Machine-learning estimates, not calculations

According to surrogate HSE06, a nearest-neighbor pair of an extra, interstitial iron atom and barium replacing a hafnium atom in monoclinic HfO2 has a pair binding energy (Ba_Hf(-2) + Fe_i(+3) → Ba_Hf–Fe_i(+1)) of 2.07 eV. At the ML-estimated HSE06 level, the V_N-F_i pair in wurtzite GaN shows an energy lowering upon pairing, v_N(+1) + F_i(+1) → v_N–F_i(+2) of 2.65 eV. At the surrogate HSE06 level, Pt occupying one C site adjacent to S at a site normally held by C in 4H-SiC shows a charge-conserving binding energy for Pt_C(-1) + S_C(0) → Pt_C–S_C(-1) of 1.28 eV. At the surrogate HSE06 level, Be on Al's site next to Ge on Al's site in alpha-Al2O3 shows a binding energy of the 0 complex of 0.72 eV. According to ML-HSE06, the nearest-neighbour pair of N occupying one As site and the Ta_Ga substitutional defect in zinc-blende GaAs has an energy lowering upon pairing, N_As(0) + Ta_Ga(+1) → N_As–Ta_Ga(+1) of 0.21 eV. At the surrogate HSE06 level, gallium replacing a boron atom next to interstitial chlorine in h-BN [P63/mmc] shows a binding energy (attraction positive) for Ga_B(0) + Cl_i(-1) → Ga_B–Cl_i(-1) of 1.18 eV.